formula, symmetry, case, theory, result
Al2SiTe, I-42d, (110) surface, ML-r2SCAN, adsorption energy of OOH by r2SCAN 2.59 eV
orthorhombic Ag8BSe6(1 0 0) slab, Pmn21, -, ML-r2SCAN, adsorption energy of CH3 by r2SCAN 0.62 eV